Machine-learning estimates:

ML-r2SCAN run on As2Mg3(01-12) [No. 167], from the bulk band edges finished: valence band maximum below the vacuum level = 4.8 eV
ML-HSE06 run on MoO6Sc2(0001) [No. 162], from the bulk band edges finished: valence band maximum below the vacuum level = 9.1 eV
ML-r2SCAN run on AgB5S4Se2(110) [No. 122], from the bulk band edges finished: valence band maximum below the vacuum level = 5.4 eV
ML-HSE06 run on Na4NpS8Y3(01-15) [No. 166], from the bulk band edges finished: valence band maximum below the vacuum level = 4.5 eV